Task: estimate the ML-r2SCAN result for a neutral N monovacancy in monoclinic AuNbN3 (P21/c, No. 14) (N-rich).
Answer: ΔE_f -0.13 eV